A fitted model's guesses for materials that may not exist (not first-principles results):

ML-DFT (r2SCAN) run on interface between ZrGe2 and BAs(001) finished: interfacial energy = 0.54 J m-2